According to ML-HSE06, Ca2BiWO6 (#83) has an estimated bandgap of 1.04 eV.
At the ML-HSE06 level, InOF (R3) shows an estimated bandgap of 3.12 eV.
According to ML-HSE06, Ga3RuCl8 (#21) has an estimated bandgap of 2.06 eV.
According to ML-HSE06, AlVO4 (P6422) has an estimated bandgap of 5.15 eV.
According to ML-GW (G0W0 from r2SCAN), NASICON-type AgTi2(PO4)3 has an estimated bandgap of 4.66 eV.
At the ML-HSE06 level, MgTa3Sb3O16 (#1) shows an estimated bandgap of 4.21 eV.
At the ML-HSE06 level, PdPtMn3Sn2 (I4/mmm) shows an estimated bandgap of 0.00 eV.
According to ML-GW (G0W0 from r2SCAN), SrBi2Ga4O10 (#2) has an estimated bandgap of 5.42 eV.
At the ML-HSEsol level, Ba3Ca2MgZn3Te9 (#63) shows an estimated bandgap of 1.78 eV.
According to ML-DD-r2SCANH with spin-orbit coupling, ScGa3(BO3)4 (#155) has an estimated bandgap of 8.22 eV.
According to ML-HSE06, Mg4Ta6V3In2O25 (#14) has an estimated bandgap of 1.84 eV.
According to ML-HSE06, ordered In0.75Ga0.25Te (#157) has an estimated bandgap of 0.92 eV.
According to ML-HSE06, MnCuBi (#129) has an estimated bandgap of 0.00 eV.
According to ML-GW (G0W0 from r2SCAN), Ba2TiO4 (I4/mmm) has an estimated bandgap of 3.78 eV.
According to ML-HSE06, CaCO3·3H2O (#14) has an estimated bandgap of 6.94 eV.
At the ML-HSE06 level, Be2ZrTiO6 (#148) shows an estimated bandgap of 4.60 eV.
According to ML-HSE06, La4CaOS6 (#8) has an estimated bandgap of 2.89 eV.
At the ML-HSE06 level, ScGaAl2O6 (#11) shows an estimated bandgap of 6.05 eV.
At the ML-HSE06 level, Fr2YbMgAs2 (#115) shows an estimated bandgap of 1.16 eV.
At the ML-HSE06 level, K2ThTa3Br6Cl12 (#15) shows an estimated bandgap of 1.55 eV.
At the ML-HSE06 level, K6Li2Co24Ni10Ge25 (#47) shows an estimated bandgap of 0.00 eV.
According to ML-HSE06, Ra2HOAt (#12) has an estimated bandgap of 3.66 eV.
At the ML-HSE06 level, PdZnIn (Pnma) shows an estimated bandgap of 0.00 eV.
At the ML-HSE06 level, C6H5AgN2O2S (#14) shows an estimated bandgap of 3.54 eV.